crystal & symmetry & case & theory & remark & result \\
\hline
potassium neptunium sulfide KNpS$_2$ & R$\bar{3}$m & potassium-site barium (BaK), at the allowed chemical potentials that minimize its formation energy & ML-r2SCAN with HSE06 band edges & further charges may be stable & defect formation energy at mid-gap -0.33 eV \\
MgB9N & R-3m & C on N's site, in the growth that favours it most & ML-r2SCAN with HSE06 band edges & further charges may be stable & defect formation energy at mid-gap 0.21 eV \\
zinc molybdenum oxide Zn$_3$Mo$_2$O$_9$ & P2$_1$/m & interstitial chlorine (Cl$_{\mathrm{i}}$) & an ML model of the study of a defect (r2SCAN, against HSE06's band edges, with one trapped carrier's self-interaction removed) & further charges may be stable & defect formation energy E$_f$ (E$_F$ at midgap, most favorable chemical potentials) 2.14 eV \\
Ca2MgO3 & P-3m1 & interstitial Ni, in the growth that favours it most & ML-r2SCAN with HSE06 band edges & further charges may be stable & defect formation energy at mid-gap 3.92 eV \\